Properties predicted by machine learning for real and hypothetical materials (not first-principles results).

crystal & symmetry & system & method & remark & result \\
\hline
Zn₆Mg₃As₂P₇ & Pnma & interchange of one Mg atom and one Zn atom, charge: 0 & ML-r2SCAN & - & E_f (close antisite pair) 0.28 eV \\
P63/mmc Ti3Al(0001) on R-3m KLaTe2(10-14) & - & - & ML-r²SCAN+rVV10 with HSE06 band edges & this method failed a lab check & n-type SBH 0.25 eV \\